Estimated by a model fitted to DFT

crystal	space group	system	method	result
orthorhombic Si2N2O	-	+2 state of Sn interstitial	ML-estimated HSE06	migration barrier 0.95 eV
Al	-	Bi on Al moving with a neighbouring V_Al, fcc	ML-predicted r2SCAN	kinetic barrier to long-range diffusion 0.97 eV
SiC	F-43m	Lu hopping via vacancies, 3C, on C's site, paired with a vacancy of C, charge -2	estimated r2SCAN	migration barrier 4.67 eV
CaF2	Fm-3m	interstitial Sb diffusion, fluorite-type, charge +1	ML-predicted HSE06	migration barrier 1.15 eV